According to ML-r²SCAN, crystalline Re₃Be deposited on amorphous zirconia (remark: a learned potential made the glass) has an unrelaxed work of separation of 2.59 J m⁻².

According to ML-r²SCAN, Bi₃Hf deposited on amorphous hafnium oxide (remark: a learned potential made the glass) has an unrelaxed work of separation of 1.04 J m⁻².

According to ML-r²SCAN, Sc₃Al deposited on amorphous hafnium oxide, interfacial oxygen 7 nm⁻² (remark: a learned potential made the glass) has an unrelaxed work of separation of 3.52 J m⁻².

At the ML-r²SCAN level, PdTa deposited on amorphous zirconia (remark: a learned potential made the glass) shows an unrelaxed work of separation of 2.61 J m⁻².